InxGa1−xAs (x = 0.8125)/In0.375Ga0.625As0.9375P0.0625 interface grown on GaSb(001) / ML-HSE06 + spin-orbit coupling (remark: this method failed a lab check) / conduction band step from In0.8125Ga0.1875As to In0.375Ga0.625As0.9375P0.0625: 0.1 eV
GaAs1−xPx (x = 0.0625)/CdS1−xSex (x = 0.625) interface grown on InAs(001) / ML-HSE06 + spin-orbit coupling (remark: this method failed a lab check) / conduction band step from GaAs0.9375P0.0625 to CdS0.375Se0.625: 0.0 eV
MgSe/Ge interface grown on GaAs(001) / ML-HSE06 + spin-orbit coupling (remark: this method failed a lab check) / conduction band step from MgSe to Ge: -0.4 eV
In0.5Ga0.5As0.1875P0.8125/In0.1875Al0.8125As0.75Sb0.25 interface grown on GaAs(001) / ML-HSE06 + spin-orbit coupling (remark: this method failed a lab check) / conduction band step from In0.5Ga0.5As0.1875P0.8125 to In0.1875Al0.8125As0.75Sb0.25: 0.0 eV
Al0.75Ga0.25As0.375P0.4375Sb0.1875/Al0.125Ga0.875As0.4375P0.5625 interface grown on GaP(001) / ML-HSE06 + spin-orbit coupling (remark: this method failed a lab check) / conduction band step from Al0.75Ga0.25As0.375P0.4375Sb0.1875 to Al0.125Ga0.875As0.4375P0.5625: 0.5 eV
ZnTe/CdSe1−xTex (x = 0.3125) interface grown on GaSb(001) / ML-HSE06 + spin-orbit coupling (remark: this method failed a lab check) / conduction band step from ZnTe to CdSe0.6875Te0.3125: -1.2 eV
ZnxMg1−xTe (x = 0.1875)/ZnxMg1−xTe (x = 0.25) interface grown on Hg0.1875Zn0.25Cd0.4375Mg0.125Te(001) / ML-HSE06 + spin-orbit coupling (remark: this method failed a lab check) / conduction band step from Zn0.1875Mg0.8125Te to Zn0.25Mg0.75Te: 0.0 eV
InxGa1−xN (x = 0.3125)/InxAl1−xN (x = 0.0625) interface grown on GaN(0001) / ML-HSE06 + spin-orbit coupling (remark: this method failed a lab check) / conduction band step from In0.3125Ga0.6875N to In0.0625Al0.9375N: 1.7 eV
In0.75Al0.25As0.3125P0.125Sb0.5625/CdxMg1−xTe (x = 0.5) interface grown on InAs(110) / ML-HSE06 + spin-orbit coupling (remark: this method failed a lab check) / conduction band step from In0.75Al0.25As0.3125P0.125Sb0.5625 to Cd0.5Mg0.5Te: 0.7 eV
InxGa1−xAs (x = 0.5)/In0.4375Al0.5625As0.75P0.25 interface grown on In0.375Al0.625As(001) / ML-HSE06 + spin-orbit coupling (remark: this method failed a lab check) / conduction band step from In0.5Ga0.5As to In0.4375Al0.5625As0.75P0.25: 0.7 eV
HgxMg1−xTe (x = 0.6875)/ZnxCd1−xTe (x = 0.0625) interface grown on CdTe(001) / ML-HSE06 + spin-orbit coupling (remark: this method failed a lab check) / conduction band step from Hg0.6875Mg0.3125Te to Zn0.0625Cd0.9375Te: 0.6 eV
InxAl1−xSb (x = 0.375)/Al0.5Ga0.5P0.3125Sb0.6875 interface grown on GaSb(001) / ML-HSE06 + spin-orbit coupling (remark: this method failed a lab check) / conduction band step from In0.375Al0.625Sb to Al0.5Ga0.5P0.3125Sb0.6875: -0.3 eV
ZnS0.375Te0.625/In0.125Ga0.875Sb on GaAs0.5P0.5(110) / ML-HSE06 + spin-orbit coupling (remark: this method failed a lab check) / conduction band step from ZnS0.375Te0.625 to In0.125Ga0.875Sb: -0.4 eV
InAs1−xPx (x = 0.375)/AlAs1−xSbx (x = 0.875) interface grown on InAs(001) / ML-HSE06 + spin-orbit coupling (remark: this method failed a lab check) / conduction band step from InAs0.625P0.375 to AlAs0.125Sb0.875: 1.2 eV
GaAs1−xSbx (x = 0.5)/InxGa1−xAs (x = 0.9375) interface grown on In0.55Ga0.45As(110) / ML-HSE06 + spin-orbit coupling (remark: this method failed a lab check) / conduction band step from GaAs0.5Sb0.5 to In0.9375Ga0.0625As: -0.5 eV
AlP/InxGa1−xP (x = 0.5) interface grown on GaP(110) / ML-HSE06 + spin-orbit coupling (remark: this method failed a lab check) / conduction band step from AlP to In0.5Ga0.5P: 0.2 eV